Machine-learning estimates, not calculations

Compound, Functional, Remark, Work of separation [J/m²]
TaSi2 (0001) on top of Ca4As2O (101), surrogate r2SCAN+rVV10, this method failed a lab check: work of separation, 1.62
Ir (111)/ZrSi2 (001), surrogate r2SCAN+rVV10, "this method has passed no lab check, and failed one on pairs that react", 4.33
Ba5Ta4O15 (0001) on top of RbHoO2 (0001), surrogate r2SCAN+rVV10, -, 0.65
Lu2WO6 (101) on top of InNbO4 (010), surrogate r2SCAN+rVV10, -, 2.07
NbGa3 (101) on top of PdGa (100), surrogate r2SCAN+rVV10, -, 2.64
Pd7Se2 (10-1) on top of SrCO3 (101), surrogate r2SCAN+rVV10, this method failed a lab check: work of separation, 0.84
ZrW2 (100) on top of FePt (100), surrogate r2SCAN+rVV10, -, 5.1
VN (100) on top of In (001), surrogate r2SCAN+rVV10, -, 0.86
TaSe3 (10-2) on top of YNi2 (110), surrogate r2SCAN+rVV10, -, 2.25
Fm-3m Ca(100) on Im-3m Mo(110), surrogate r2SCAN+rVV10, -, 2.14
LuRh2 (100) on top of Cu3TaS4 (100), surrogate r2SCAN+rVV10, this method failed a lab check: work of separation, 2.12
Pm-3m AuZn(100) on P41212 Ti5Si4(001), surrogate r2SCAN+rVV10, -, 2.97
TiIr3 (110) on top of Mo2B (001), surrogate r2SCAN+rVV10, -, 5.83
Al3Sc(111) on TaN-ended TaN(10−11) (tungsten carbide structure), surrogate r2SCAN+rVV10, "this method has passed no lab check, and failed one on pairs that react", 3.04
NbRu (101) on top of ZrCoBi (100), surrogate r2SCAN+rVV10, this method failed a lab check: work of separation, 3.07
Ag(111) on CaWO4(112) (scheelite structure), surrogate r2SCAN+rVV10, this method failed a lab check: a work of adhesion's change between two substrates, 0.58
Ba (110)/brookite-type TiO2 (001), surrogate r2SCAN+rVV10, this method failed a lab check: a work of adhesion's change between two substrates, 1.71
MgB2 (10-10) on top of Au (110), surrogate r2SCAN+rVV10, -, 2.41
CsICl2 (01-12) on top of ε-GaSe (0001), surrogate r2SCAN+rVV10, -, 0.16
CuPd(110) on TaN(10−11) (ε-TaN structure), surrogate r2SCAN+rVV10, "this method has passed no lab check, and failed one on pairs that react", 3.17
Nb3Ge (111) on top of KLaO2 (0001), surrogate r2SCAN+rVV10, this method failed a lab check: work of separation, 0.51
BaMg2As2 (0001) on top of KMgH3 (110), surrogate r2SCAN+rVV10, -, 0.76
P4/mmm Sr2Nb5O9(001) on R-3m Ba3V2O8(0001), surrogate r2SCAN+rVV10, this method failed a lab check: work of separation, 0.86
W2C (101) on top of Ag3Sn (001), surrogate r2SCAN+rVV10, -, 2.61